Task: estimate the ML-r²SCAN result for Ni3Lu on amorphous HfSiO4 (remark: a learned potential made the glass).
Answer: unrelaxed work of separation 1.91 J/m²

Q: What does ML-r²SCAN give for crystalline VC/a-Al₂O₃ (remark: a learned potential made the glass)?
A: The unrelaxed work of separation is 0.85 J/m².

Task: estimate the ML-r²SCAN result for TcSi₃/a-SiO₂ (remark: a learned potential made the glass).
Answer: unrelaxed work of separation 0.47 J/m²

Task: estimate the ML-r²SCAN result for largely disordered AlZr on amorphous ZrO2 (remark: a learned potential made the glass).
Answer: unrelaxed work of separation 3.45 J/m²